Surrogate-model predictions

We ran ML-predicted r2SCAN+rVV10 on Cu₃NbSe₄(110) with a Sr₂Nb₂O₇(010) overlayer and found that its work of separation is 0.64 J/m².
When Ni₃P(101) with a Pt₃Si(111̄) overlayer is calculated with ML-predicted r2SCAN+rVV10, the work of separation is 3.28 J/m².
When PrOI(001) with an YSF(101̄0) overlayer is calculated with ML-predicted r2SCAN+rVV10, the work of separation is 0.18 J/m².
We ran ML-predicted r2SCAN+rVV10 on BeSe(110) with a CaTi₂O₄(001) overlayer (remark: this method failed a lab check: work of separation) and found that its work of separation is 0.89 J/m².
We ran ML-predicted r2SCAN+rVV10 on RuAl(110) on LiGaO2(010) (β-NaFeO2 structure) (remark: this method failed a lab check: a work of adhesion's change between two substrates) and found that its work of separation is 1.93 J/m².
When Pd₃Sn(111) with a LaS(100) overlayer is calculated with ML-predicted r2SCAN+rVV10, the work of separation is 1.98 J/m².
When Fm-3m Pd(111) on P63/mmc PtSb(10-10) is calculated with ML-predicted r2SCAN+rVV10, the work of separation is 2.58 J/m².
When Ba₄Ta₂O₉(0001) with a Pt₂Ge₃(100) overlayer is calculated with ML-predicted r2SCAN+rVV10 (remark: this method failed a lab check: work of separation), the work of separation is 0.89 J/m².
We ran ML-predicted r2SCAN+rVV10 on NaBr(100) with an Al(100) overlayer (remark: this method failed a lab check: work of separation) and found that its work of separation is 0.27 J/m².
When CoAl(110) on K-ended KMgF3(001) (cubic perovskite structure) is calculated with ML-predicted r2SCAN+rVV10 (remark: this method failed a lab check: a work of adhesion's change between two substrates), the work of separation is 0.3 J/m².
We ran ML-predicted r2SCAN+rVV10 on CoAl(110) with a WB(001) overlayer and found that its work of separation is 4.31 J/m².
When Fm-3m Co2FeAl(100) on P4/nmm PrOI(001) is calculated with ML-predicted r2SCAN+rVV10 (remark: this method failed a lab check: work of separation), the work of separation is 0.76 J/m².